These calculated values have been blurred a little, so none is exact

1. polar orthorhombic HfO2, Al atom occupying a Hf site paired with a H interstitial: approximate HSE06 energy lowering upon pairing, Al_Hf(0) + H_i(+1) → Al_Hf–H_i(+1) 0.48 eV